{"formula": "ZrSn₈GeO₂₀", "sg": "Cmm2", "case": "temperature: 300", "xc": "ML-r2SCAN meta-GGA", "mean κ_lat at 300 K with no phonon–isotope scattering (r2SCAN phonon BTE) [W/m-K]": 21.5}
{"formula": "Rb₄Sr₂Si₂₁O₄₆", "sg": "C2/m", "xc": "ML-r2SCAN meta-GGA", "mean κ_lat at 300 K with no phonon–isotope scattering (r2SCAN phonon BTE) [W/m-K]": 1.56}
{"formula": "Ge₃Bi₂O₉", "sg": "C2", "case": "temperature: 300", "xc": "ML-r2SCAN meta-GGA", "mean κ_lat at 300 K with no phonon–isotope scattering (r2SCAN phonon BTE) [W/m-K]": 1.35}
{"formula": "CaCdCoF₆", "sg": "P3̄1c", "case": "300 K", "xc": "ML-r²SCAN+U", "isotopically pure lattice thermal conductivity [W/m-K]": 3.6}
{"formula": "BeTe2", "sg": "P1", "case": "temperature: 300", "xc": "ML-r2SCAN meta-GGA", "mean κ_lat at 300 K with no phonon–isotope scattering (r2SCAN phonon BTE) [W/m-K]": 7.3}
{"formula": "Ba2GeO4", "sg": "Cccm", "case": "at 300 K", "xc": "ML-r2SCAN meta-GGA", "isotopically pure lattice thermal conductivity [W/m-K]": 1.85}
{"formula": "CdZn₄Te₅", "sg": "I4̄m2", "xc": "ML-r2SCAN meta-GGA", "mean κ_lat at 300 K with no phonon–isotope scattering (r2SCAN phonon BTE) [W/m-K]": 6.9}
{"formula": "NaIn₅S₈", "sg": "F4̄3m", "xc": "ML-r2SCAN meta-GGA", "mean κ_lat at 300 K with no phonon–isotope scattering (r2SCAN phonon BTE) [W/m-K]": 2.35}
{"formula": "MgPdBiO₄", "sg": "P1", "case": "300 K", "xc": "ML-r2SCAN meta-GGA", "isotopically pure lattice thermal conductivity [W/m-K]": 4.2}
{"formula": "Cu2MgGeSe4", "sg": "I-42m", "case": "temperature: 300", "xc": "ML-r2SCAN meta-GGA", "mean κ_lat at 300 K with no phonon–isotope scattering (r2SCAN phonon BTE) [W/m-K]": 4.9}
{"formula": "Cu2HgGeTeS3", "sg": "P1", "case": "temperature: 300", "xc": "ML-r2SCAN meta-GGA", "mean κ_lat at 300 K with no phonon–isotope scattering (r2SCAN phonon BTE) [W/m-K]": 1.21}
{"formula": "Ba₄Sb₂Te₂Se₅", "sg": "P4/mbm", "case": "300 K", "xc": "ML-r²SCAN+rVV10", "isotopically pure lattice thermal conductivity [W/m-K]": 0.77}
{"formula": "YLa₂Ga₃O₉", "sg": "P6₃cm", "case": "temperature: 300", "xc": "ML-r2SCAN meta-GGA", "mean κ_lat at 300 K with no phonon–isotope scattering (r2SCAN phonon BTE) [W/m-K]": 5.3}
{"formula": "Al₄SbSiTe₃", "sg": "C2/m", "case": "temperature: 300", "xc": "ML-r2SCAN meta-GGA", "mean κ_lat at 300 K with no phonon–isotope scattering (r2SCAN phonon BTE) [W/m-K]": 8.8}
{"formula": "As2O3", "sg": "Pccn", "xc": "ML-r2SCAN meta-GGA", "mean κ_lat at 300 K with no phonon–isotope scattering (r2SCAN phonon BTE) [W/m-K]": 1.82}
{"formula": "Mg₃Al₂P₄", "sg": "P4̄2m", "xc": "ML-r²SCAN+rVV10", "mean κ_lat at 300 K with no phonon–isotope scattering (r2SCAN phonon BTE) [W/m-K]": 6.3}
{"formula": "Sr₃SeS₂", "sg": "P6̄m2", "case": "300 K", "xc": "ML-r²SCAN+rVV10", "isotopically pure lattice thermal conductivity [W/m-K]": 6.9}
{"formula": "LiGdBr₄", "sg": "P4̄3m", "case": "300 K", "xc": "ML-r2SCAN meta-GGA", "isotopically pure lattice thermal conductivity [W/m-K]": 0.82}
{"formula": "Na₃Ga₃Rh₄S₁₂", "sg": "Cm", "case": "300 K", "xc": "ML-r2SCAN meta-GGA", "isotopically pure lattice thermal conductivity [W/m-K]": 2.70}
{"formula": "FrSbO₂", "sg": "C2/c", "case": "300 K", "xc": "ML-r2SCAN meta-GGA", "isotopically pure lattice thermal conductivity [W/m-K]": 1.42}
{"formula": "ZnBr2", "sg": "I41/acd", "xc": "ML-r²SCAN+rVV10", "mean κ_lat at 300 K with no phonon–isotope scattering (r2SCAN phonon BTE) [W/m-K]": 0.55}
{"formula": "YFeO3", "sg": "R-3c", "case": "at 300 K", "xc": "ML-r²SCAN+U", "isotopically pure lattice thermal conductivity [W/m-K]": 2.91}
{"formula": "CrTeSnO6", "sg": "P42nm", "case": "at 300 K", "xc": "ML-r²SCAN+U", "isotopically pure lattice thermal conductivity [W/m-K]": 29.7}
{"formula": "Ac₂ErTiO₆", "sg": "Fm3̄m", "case": "300 K", "xc": "ML-r2SCAN meta-GGA", "isotopically pure lattice thermal conductivity [W/m-K]": 3.5}